At the ML-DD-RSH-CAM level, Tb on Hg's site in HgIr2Se4 in Fd-3m (remark: further charges may be stable; 4f levels left out) shows a (+/0) charge transition level above the VBM of 1.15 eV. According to ML-r2SCAN meta-GGA, YAg2Zn5 in Immm has a heat of formation of -0.17 eV per atom. At the ML-r2SCAN meta-GGA level, Zr2Fe12P7 in P-6 shows a plasma frequency of 0.98 eV. According to an ML model of a dielectric-dependent hybrid + spin-orbit coupling, the PbSnO3/Ca0.5Pb0.5ZrO3 interface, pseudomorphic on SrSnO3(001) (remark: this method failed a lab check) has an E_v(PbSnO3) - E_v(Ca0.5Pb0.5ZrO3) of -0.47 eV. At the ML-r2SCAN meta-GGA level, the arsenic–vanadium anti-site defect pair in V2PuAs in P63/mmc (charge: 0) shows a site-exchange energy for two neighboring atoms of 3.12 eV. According to ML-r2SCAN+rVV10, amorphous Zr83Sr17 oxide (remark: a learned potential made the glass) has an E-modulus of 118 GPa. According to ML-HSE06 hybrid DFT, FeVSi2O6 in P21/c has a predicted band-gap energy of 2.95 eV. At the ML-r2SCAN meta-GGA level, the (211) surface plane of MgAl in Pm-3m shows a surface energy per unit area of 0.76 J/m². According to ML-r2SCAN with HSE06 band edges, a F monovacancy in YF3 in R-3c (growth conditions giving the lowest defect formation energy) (remark: further charges may be stable) has a formation energy with the Fermi level at midgap of -1.30 eV. At the ML-r2SCAN meta-GGA level, Mg2AcNbO6 in P2/c shows a conduction-band effective mass of 2.61 mₑ. At the ML-r2SCAN with HSE06 band edges level, Ta on the Bi site in β-BiTaO4 (remark: further charges may be stable) shows a (0/-) charge transition level above the VBM of 3.81 eV. According to ML-r2SCAN+rVV10, amorphous Ge23Sb7Te70 (remark: a learned potential made the glass) has an E-modulus of 20.9 GPa. At the ML-r2SCAN+rVV10 level, CdI2O6 in bilayer form (remark: this method failed a lab check) shows an ideal work of separation of 0.789 J/m². At the ML-r2SCAN and r2SCAN+rVV10 level, Cs2As2S6 in Immm shows a low-frequency dielectric constant of 6.11. At the ML-r2SCAN meta-GGA level, Hf2ThNi3Sn4 in I-43d shows a predicted band-gap energy of 0.00 eV. According to ML-r2SCAN+rVV10, CaGa2Se2S2 in Cccm (T = 300 K) has an isotopically pure lattice thermal conductivity of 2.11 W/(m·K).